Rough figures, taken from calculations and perturbed at random

crystal  symmetry  system  theory  remark  result
4H-SiC  -  vacancy–As defect pair (V_Si–As_Si)  approximate HSE  As_Si–v_Si(+1) can rearrange into a lower defect; As_Si–v_Si can rearrange into a lower defect; v_Si can rearrange into a lower defect  binding energy (positive if they attract) (Fermi level at the valence band's top) -0.31 eV
bixbyite Y2O3  -  H–vacancy defect pair (H_i–V_O)  approximate HSE  the atom fills the vacancy  binding energy (positive if they attract) (between neutral defects) 3.34 eV
2H-WSe2  -  Re–O defect pair (Re_W–O_Se)  approximate HSE  the donor level of Re_W is probably too deep  binding energy (positive if they attract) (between neutral defects) -0.03 eV
GeO2  P4_2/mnm  Hf_i diffusion, rutile, charge state +2  approximate r²SCAN  At the lowest form or the saddle a carrier is only weakly bound, and spreads over much of the supercell  migration barrier (within the (0 0 1) plane) 2.63 eV
diamond-cubic Ge  Fd-3m  As on Ge's site next to As on Ge's site  approximate HSE  -  transition level below conduction band (+2/+1) 0.43 eV
HfSiO4  I4_1/amd  Si–N defect pair (Si_Hf–N_O)  approximate HSE  -  transition level above valence band (-1/-2) 5.22 eV
Si  -  As_i diffusion, charge state +1  approximate r²SCAN  In r2SCAN a form with the displaced host atom further from the guest, or the host further rearranged, lies up to 0.1 eV below the lowest compact form  migration barrier (in all three dimensions) 0.25 eV
β-Ga2O3  -  S–Be defect pair (S_O–Be_Ga)  approximate HSE  -  transition level above valence band (+3/+1) 1.62 eV
ordered Hf0.5Zr0.5O2  Pc  substitutional Ti on the Hf site, alloy with ordered site occupancy  approximate HSE  -  transition level above valence band (0/-1) 3.42 eV
α-quartz SiO2  P3_221  O–O defect pair (O_i–O_i)  approximate HSE  -  transition level above valence band (-1/-2) 4.88 eV
β-Si3N4  P6_3/m  Ti–Ge defect pair (Ti_Si–Ge_Si)  approximate HSE  -  binding energy (positive if they attract) (Ge_Si(0) + Ti_Si(0) → Ge_Si–Ti_Si(0)) 0.04 eV
wurtzite GaN  P63mc  B on Ga's site next to interstitial N  approximate HSE  -  binding energy (positive if they attract) (Fermi level at mid-gap) 1.09 eV
theta-Al2O3  C2/m  Al vacancy  approximate HSE  -  transition level below conduction band (0/-1) 6.21 eV
HfO2  Pca2_1  diffusion of Hf-site In via Hf vacancies, polar orthorhombic, charge state -5  approximate r²SCAN  The guest and the vacancy have formal charges of one sign, so they may repel, and be kept together only by the definition; The r2SCAN search in 96 sites also met a path whose top is at only about 2.2 eV  migration barrier (within the (0 1 0) plane) 2.67 eV
ZnO  -  vacancy–Si defect pair (V_Zn–Si_Zn)  approximate HSE  -  binding energy (positive if they attract) (between neutral defects) 5.11 eV
bromellite (BeO)  -  vacancy–Li defect pair (V_O–Li_Be)  approximate HSE  -  transition level below conduction band (0/-1) 4.65 eV